Predictions of a model fitted to DFT for materials that may not exist:

With ML-r²SCAN, we obtain for the (510) surface of CaNiH2O3 in C2/c an E_surf of 0.51 J/m2.

Calculations on the (11-20) surface of RbNbO2 in P63/mmc with ML-r²SCAN yield an ionization potential of 1.89 eV.

With ML-PBEsol, we obtain for SrInO2 in R-3m an electron-phonon resistivity at 300 K of 46.4 micro-ohm cm.

With ML-r²SCAN, we obtain for Sr3Al2Ga4B6O21 in P-1 a compression modulus of 135 GPa.